Output of a DFT surrogate for real and hypothetical materials:

We ran ML-r²SCAN+U shifted to the HSE06 gap on Co9CdZnMn4F42 (space group R3m) and found that its n at 589 nm is 1.69.
When NiNbSi (space group Cmcm) is calculated with ML-DFT (r2SCAN), the net spin moment is 0.000 μB per atom.
We ran ML-DFT (r2SCAN) on Ti5SrO11 (space group P2_1/m) and found that its conduction-band effective mass along c is 3.3 m₀.
When BaSrLa2Pt (space group P4/mmm) is calculated with ML-DFT (r2SCAN), the bare intraband plasma frequency ħω_p is 2.65 eV.
When the (116) face of Fe2SrP2 (space group I4/mmm) is calculated with ML-DFT (r2SCAN), the mean in-plane tensile surface stress is 0.23 N/m.
When Au3Rb5C2 (space group Pbam) is calculated with ML-r²SCAN + SOC, the SOC-corrected r2SCAN band gap is 0.72 eV.
When Ni9Nb7ScSe23 (space group C2/m) is calculated with ML-r²SCAN+rVV10, the resistivity scaling figure of merit ρλ for the best axis is 44.8 ×10⁻¹⁶ Ω m².
When Ba2Al4GaSn3 (space group P-4m2) is calculated with ML-DFT (r2SCAN), the cohesive energy (E_coh) is 3.45 eV per atom.
We ran ML-hybrid DFT (HSE06) on Sr2P2O7 (space group Pnma) and found that its index of refraction is 1.593.
When PtSn2Cu2In2Sc (space group Cm) is calculated with ML-DFT (r2SCAN), the vm is 2.17 km/s.
When CeAg8O6 (space group R-3) is calculated with ML-r²SCAN + SOC, the spin-splitting energy ΔE (VB) is 0.00 meV.
We ran ML-DFT (r2SCAN) on RhAg10NiMg8 (space group Cmmm) and found that its reflectivity for light of wavelength 450 nm is 67.1 %.
We ran ML-DFT (r2SCAN) on EuLiO2 (space group R-3m) and found that its phonon contribution to the static permittivity is 15.8.
When Sc2Nb4Ga3Ti3 (space group I-4) is calculated with ML-DFT (r2SCAN), the root-mean-square Fermi velocity is 1.79 ×10⁵ m/s.
When Pt3Sc2Ge4 (space group Pmma) is calculated with ML-DFT (r2SCAN), the imaginary part of the interband dielectric function at 5 eV is 9.9.
When Sn2Zn2La (space group P4/nmm) is calculated with ML-DFT (r2SCAN), the bulk modulus of elasticity is 66 GPa.